Q: What does ML-DFT-r2SCAN give for Ca2Ni3Al9 [C2/c]?
A: The resistivity–mean free path product (ρλ) is 33.0 ×10⁻¹⁶ Ω m².

Task: estimate the ML-DFT-r2SCAN result for Ca2Ni3RhGa4 [P-4m2].
Answer: saturation magnetization 0.032 T

Q: What does ML-r²SCAN+U give for Ba$_{3}$O$_{12}$U$_{4}$ [C2/m, No. 12]?
A: The theoretical minimum κ$_{L}$ is 0.87 W/m·K.

Q: What does ML-r²SCAN+rVV10 give for GdMnRbSe$_{3}$ [Cmcm, No. 63]?
A: The electron effective mass along the c axis is 4.6 m_0.